Surrogate-model predictions

interface between Os(0001) and Ta2Si(112) / estimated r²SCAN+rVV10 (remark: this method has passed no lab check, and failed one on pairs that react) / work of separation (WoS) 5.13 J/m^2
NbB2(10-11) grown on YGa2(10-11) / estimated r²SCAN+rVV10 / work of interfacial separation 2.16 J/m^2
Ag3AsS3(11-20) grown on Ge(100) / estimated r²SCAN+rVV10 / work of interfacial separation 1.14 J/m^2
SrMg(111) grown on Ni2In3(10-10) / estimated r²SCAN+rVV10 / work of interfacial separation 2.13 J/m^2
TmTl(111) grown on YPd3(111) / estimated r²SCAN+rVV10 / work of interfacial separation 2.6 J/m^2
NiMnSb(110) grown on Sc2Te3(001) / estimated r²SCAN+rVV10 (remark: this method failed a lab check: work of separation) / work of interfacial separation 1.4 J/m^2
YGe(111) grown on ZrH2(101) / estimated r²SCAN+rVV10 / work of interfacial separation 1.79 J/m^2
HfSiS(001) grown on MnTiO3(10-14) / estimated r²SCAN+rVV10 (remark: this method failed a lab check: work of separation) / work of interfacial separation 0.56 J/m^2
LaSb(100) grown on ε-GaSe(0001) / estimated r²SCAN+rVV10 (remark: this method failed a lab check: work of separation) / work of interfacial separation 0.31 J/m^2
HfIr3(110) grown on V3S(110) / estimated r²SCAN+rVV10 / work of interfacial separation 4.46 J/m^2
MoSi2(101) grown on Sb2Te(0001) / estimated r²SCAN+rVV10 / work of interfacial separation 1.2 J/m^2
Rh2P(110) grown on Cr(110) / estimated r²SCAN+rVV10 / work of interfacial separation 4.22 J/m^2